Estimates for ideal, clean interfaces

1. P6/mmm VB2 (10-11) grown on Fm-3m Co (110): ML-r²SCAN+rVV10 ideal work of separation (W_sep) 3.9 J/m^2
2. I4/mcm V5Si3 (100) grown on Fm-3m PbS (100): ML-r²SCAN+rVV10 (remark: this method failed a lab check: work of separation) ideal work of separation (W_sep) 2.6 J/m^2
3. I222 Ag2BaSnS4 (100) grown on R-3m Ba2NF (0001): ML-r²SCAN+rVV10 ideal work of separation (W_sep) 1 J/m^2
4. P6_3/mmc Ti (10-10) grown on Pm-3n Cr3Si (100): ML-r²SCAN+rVV10 ideal work of separation (W_sep) 5.1 J/m^2
5. Fd-3m PrMg2(110) on Pm-3m TiRu(110): ML-r²SCAN+rVV10 ideal work of separation (W_sep) 3 J/m^2
6. P-4m2 HgCdTe2 (001) [zincblende (100)] grown on Imm2 SrSi6N8 (100): ML-r²SCAN+rVV10 ideal work of separation (W_sep) 0.7 J/m^2
7. Ibam Ba2ZnSb2 (110) grown on R-3m KDyS2 (0001): ML-r²SCAN+rVV10 ideal work of separation (W_sep) 0.6 J/m^2
8. P4/mmm TiAl (001) grown on I4/mmm Sr3Ti2O7 (001): ML-r²SCAN+rVV10 (remark: this method failed a lab check: work of separation) ideal work of separation (W_sep) 1.9 J/m^2
9. CuPd (110) on a Pd-terminated PdCoO2 (0001) substrate: ML-r²SCAN+rVV10 (remark: this method has passed no lab check, and failed one on pairs that react) separation work 4.2 J/m^2
10. Pm-3m ZrRh3 (100) grown on I-4 ZnIn2Se4 (100): ML-r²SCAN+rVV10 (remark: this method failed a lab check: work of separation) ideal work of separation (W_sep) 2.4 J/m^2
11. P6_3/mcm Zr5Si3 (10-10) grown on P6_3/mmc RhTe (10-10): ML-r²SCAN+rVV10 ideal work of separation (W_sep) 2.8 J/m^2
12. P63/m Ti3Se4(10-10) on Pnma YAlO3(100): ML-r²SCAN+rVV10 (remark: this method failed a lab check: work of separation) ideal work of separation (W_sep) 1.5 J/m^2
13. Ba(110) on Ti5Si3(10−10) (Mn5Si3 structure): ML-r²SCAN+rVV10 (remark: this method has passed no lab check, and failed one on pairs that react) separation work 1.9 J/m^2
14. Pnma SnSe (100) grown on R-3m RbLuSe2 (11-20): ML-r²SCAN+rVV10 ideal work of separation (W_sep) 0.4 J/m^2
15. Pmmn Cu3Al (100) grown on Pm-3m Cu3Au (111): ML-r²SCAN+rVV10 ideal work of separation (W_sep) 3.4 J/m^2
16. Pnna SnWO4 (010) grown on R-3m SrCN2 (01-12): ML-r²SCAN+rVV10 ideal work of separation (W_sep) 0.3 J/m^2
17. I4/m Ta4N5(100) on Pnma Ca2GeO4(101): ML-r²SCAN+rVV10 (remark: this method failed a lab check: work of separation) ideal work of separation (W_sep) 1.6 J/m^2
18. Fm-3m Fe3Al (110) grown on C2/m TiO (201): ML-r²SCAN+rVV10 ideal work of separation (W_sep) 3.1 J/m^2
19. Im-3m Li (110) grown on Pm-3m LuMg (110): ML-r²SCAN+rVV10 ideal work of separation (W_sep) 1.5 J/m^2
20. P2_1/m ZrTe3 (001) grown on I4/mmm HfH2 (101): ML-r²SCAN+rVV10 ideal work of separation (W_sep) 0.9 J/m^2
21. P6_422 TaSi2 (10-10) grown on Pbam Y4C5 (010): ML-r²SCAN+rVV10 ideal work of separation (W_sep) 3.6 J/m^2
22. I4/m Nb4N5 (100) grown on P4/nmm SrHBr (001): ML-r²SCAN+rVV10 (remark: this method failed a lab check: work of separation) ideal work of separation (W_sep) 0.5 J/m^2
23. Ir(111) on TiSi(210) (FeB structure): ML-r²SCAN+rVV10 (remark: this method has passed no lab check, and failed one on pairs that react) separation work 4.6 J/m^2
24. I4/mcm Hf2Ge(211) on P-3m1 Hf2N2S(0001): ML-r²SCAN+rVV10 (remark: this method failed a lab check: work of separation) ideal work of separation (W_sep) 1.9 J/m^2